NaYUS₅ [Amm2] by ML-r2SCAN shifted to the HSE06 gap -> V-number 9
P6̄2m TaN(112̄0) on a P6̄2m Pt₂Ge(101̄1) substrate by ML-r2SCAN+rVV10 -> Φ(TaN) − Φ(Pt₂Ge) 0.7 eV
Sc₃BiSe₂ [P3̄m1] by ML-r2SCAN+rVV10 -> θD 311 K
Ca₂CuO₃ [Immm], neutral vacancy on the O sublattice, O-rich by ML-r²SCAN -> Δμ_tot 0.0 μ_B
HfTaCN [P63mc] by ML-r²SCAN -> C33 555 GPa
Pd₈In₂Sb [P1̄] by ML-r²SCAN -> product of resistivity and electron mean free path along the most favourable axis 11 ×10⁻¹⁶ Ω m²
Ti2Pd4CuSi3 [P4/mmm] by ML-r²SCAN -> abs. cross section per particle volume (small sphere in water, 700–1350 nm) 5.4 μm²/μm³
YPtP [F4̄3m] by ML-r²SCAN -> polaron effective mass m*p (electron) 0.10 mₑ